Surrogate-model predictions

ML-predicted hybrid DFT (HSE06) gives the copper-vacancy pair (Cu_Hf–V_O) in HZO [Pc] (ordered alloy) a binding energy Eb for Cu_Hf^3- + V_O^2+ ⇌ (Cu_Hf–V_O)^- (positive = bound) of 2.38 eV.
ML-predicted hybrid DFT (HSE06) predicts that the carbon-lithium pair (C_i–Li_i) in wurtzite gallium nitride (remark: shallow levels aren't counted) has an acceptor ionization energy (0/-) of 3.12 eV.
ML-estimated hybrid DFT (HSE06) gives the vacancy-chlorine pair (V_C–Cl_i) in 3C-silicon carbide [F-43m] a binding energy Eb for V_C^+ + Cl_i^+ ⇌ (V_C–Cl_i)^2+ (positive = bound) of 2.2 eV.
estimated hybrid DFT (HSE06) gives Mg migration by the interstitial mechanism in HfO2 [P21/c] (monoclinic, charge 0) a migration barrier of 2.36 eV.
ML-hybrid DFT (HSE06) predicts that the iron-gallium pair (Fe_Al–Ga_Al) in corundum (alumina) (remark: shallow levels aren't counted) has a (3-/4-) CTL above the VBM of 8.09 eV.
ML-hybrid DFT (HSE06) gives the zirconium-hydrogen pair (Zr_Si–H_i) in disilicon dinitride oxide [Cmc21] (remark: shallow levels aren't counted) a (+/-) CTL above the VBM of 3.59 eV.
ML-hybrid DFT (HSE06) gives the rhenium-nickel pair (Re_In–Ni_i) in bixbyite indium oxide a binding energy Eb for Re_In^2+ + Ni_i^2+ ⇌ (Re_In–Ni_i)^4+ (positive = bound) of -1.22 eV.
estimated hybrid DFT (HSE06) predicts that B on Ga's site next to In on Ga's site in β-Ga2O3 [C2/m] has a binding energy Eb for neutral pair from neutral constituents (positive = bound) of 0.16 eV.
surrogate hybrid DFT (HSE06) predicts that Ca on Mg's site next to Zr on Mg's site in MgO [Fm-3m] (remark: shallow levels aren't counted) has a donor ionization energy (+/0) of 1.07 eV.
surrogate hybrid DFT (HSE06) predicts that the magnesium-tin pair (Mg_Al–Sn_Al) in wurtzite aluminum nitride [P63mc] has a binding energy Eb for Mg_Al^0 + Sn_Al^+ ⇌ (Mg_Al–Sn_Al)^+ (positive = bound) of 0.11 eV.
surrogate hybrid DFT (HSE06) predicts that the germanium-lithium pair (Ge_Zn–Li_Zn) in zincite (zinc oxide) has a binding energy Eb for neutral pair from neutral constituents (positive = bound) of 3.28 eV.
surrogate hybrid DFT (HSE06) predicts that the copper-scandium pair (Cu_Ga–Sc_Ga) in zinc-blende gallium arsenide (remark: shallow levels aren't counted) has an acceptor ionization energy (0/-) of 0.18 eV.
ML-estimated hybrid DFT (HSE06) gives the copper-nickel pair (Cu_i–Ni_i) in diamond cubic silicon (remark: shallow levels aren't counted) a (+/0) CTL above the VBM of 0.97 eV.
ML-estimated hybrid DFT (HSE06) predicts that the aluminum-nitrogen pair (Al_Cd–N_Te) in zinc-blende cadmium telluride [F-43m] has a binding energy Eb for neutral pair from neutral constituents (positive = bound) of 2.04 eV.
ML-predicted hybrid DFT (HSE06) gives As on P's site next to interstitial Cu in zinc-blende InP [F-43m] a binding energy Eb for As_P^0 + Cu_i^+ ⇌ (As_P–Cu_i)^+ (positive = bound) of 0.09 eV.
ML-estimated hybrid DFT (HSE06) predicts that Zn on C's site next to interstitial Co in C [Fd-3m] has a binding energy Eb for Zn_C^- + Co_i^+ ⇌ (Zn_C–Co_i)^0 (positive = bound) of 2.76 eV.